Surrogate-model predictions

{"compound": "tetragonal TiAl₃(001) on top of cubic AlP(110)", "method": "ML-estimated r2SCAN+rVV10", "remark": "this method failed a lab check: work of separation", "work of separation per unit area [J/m²]": 2.1}
{"compound": "cubic TiIr₃(111) on top of cubic YIr₂(111)", "method": "ML-estimated r2SCAN+rVV10", "work of separation per unit area [J/m²]": 4.6}
{"compound": "cubic YPt₃(110) on top of rock-salt NaI(100)", "method": "ML-estimated r2SCAN+rVV10", "remark": "this method failed a lab check: work of separation", "work of separation per unit area [J/m²]": 0.94}
{"compound": "RuAl(110) on GaPO4(01−12) (berlinite structure)", "method": "ML-estimated r2SCAN+rVV10", "remark": "this method failed a lab check: a work of adhesion's change between two substrates", "interface separation energy [J/m²]": 1.4}
{"compound": "cubic HoTl(110) on top of orthorhombic Pd₂B(010)", "method": "ML-estimated r2SCAN+rVV10", "work of separation per unit area [J/m²]": 2.92}
{"compound": "1:2 ordered perovskite Ba₃MgNb₂O₉(112̄0) on top of cubic C(110)", "method": "ML-estimated r2SCAN+rVV10", "work of separation per unit area [J/m²]": 1.7}
{"compound": "Mg(0001) on top of TiSi₂(010) (C49 type)", "method": "ML-estimated r2SCAN+rVV10", "remark": "this method has passed no lab check, and failed one on pairs that react", "interface separation energy [J/m²]": 1.82}
{"compound": "cubic ZnS(110) on top of cubic BAs(110)", "method": "ML-estimated r2SCAN+rVV10", "work of separation per unit area [J/m²]": 0.76}
{"compound": "monoclinic Nb₂Se(100) on top of rock-salt LaBi(100)", "method": "ML-estimated r2SCAN+rVV10", "work of separation per unit area [J/m²]": 1.16}
{"compound": "tetragonal LuVO₄(100) on top of orthorhombic CaSO₄(001)", "method": "ML-estimated r2SCAN+rVV10", "work of separation per unit area [J/m²]": 0.51}
{"compound": "Fm-3m Ir2P(110) on F-43m AlP(100)", "method": "ML-estimated r2SCAN+rVV10", "remark": "this method failed a lab check: work of separation", "work of separation per unit area [J/m²]": 3.04}
{"compound": "P-4m2 AlInAs2(100) [zincblende (110)] on P-4m2 AlInP2(100) [zincblende (110)]", "method": "ML-estimated r2SCAN+rVV10", "work of separation per unit area [J/m²]": 2.09}